# Properties predicted by machine learning for known or invented materials (not first-principles results)

Compound	Space group	Theory	Remark	Result
Mg$_2$Sc$_2$Tl$_4$TeSe$_8$	P1, no. 1	ML-r²SCAN	-	ε$_{elec}$ from r2SCAN 9
Sn$_2$Se$_3$	Pnma, no. 62	ML-r2SCAN and r2SCAN+rVV10	-	static dielectric constant ε$_0$ 23
amorphous Si85Ti11B4 oxynitride with 49% N	-	ML-r2SCAN with HSE06's shift	a learned potential made the glass; this method failed a lab check	estimated Tauc band gap 3.6 eV
Al$_2$O$_3$-La$_2$O$_3$-Ta$_2$O$_5$-SiO$_2$ glass (19.8 mol% SiO$_2$, 17.1 mol% La$_2$O$_3$ and 11.7 mol% Ta$_2$O$_5$, balance Al$_2$O$_3$)	-	an ML model of a learned potential	-	mass density (ρ) 4.5 g/cm3
Ag$_2$CuSnF$_8$	P$\bar{1}$, no. 2	ML-HSE	-	ion-clamped dielectric constant 2.5
niobium monoxide on a c-BN(001) substrate	-	ML-r2SCAN with HSE06 band edges	this method failed a lab check	Schottky barrier Φ$_n$ 4.0 eV
GaSi$_2$Sb	P3, no. 143	ML-HSE	-	estimated bandgap 0.5 eV
Ti$_5$Zn$_9$Re$_4$Rh$_2$Au$_6$	P4/mmm, no. 123	ML-r²SCAN	-	enthalpy of formation -0.4 eV atom⁻¹
zirconium carbide (100)/1L-GeSe contact	-	ML-r2SCAN+rVV10 with HSE06 band edges	this method failed a lab check	Schottky barrier Φ$_n$ 1.1 eV
cubic calcium oxide (100)/orthorhombic Bi$_2$Al$_4$O$_9$(001) heterostructure, coincidence cell 2	-	ML-r2SCAN+rVV10 with HSE06 band edges	-	valence band offset (CaO relative to Bi$_2$Al$_4$O$_9$) 0.1 eV
ZrS$_4$	P2$_1$/m, no. 11	ML-r²SCAN	-	ε$_{elec}$ from r2SCAN 6.9
Mg8Pt2Ge	Immm	ML-r²SCAN	-	room-temperature resistivity 16 μΩ-cm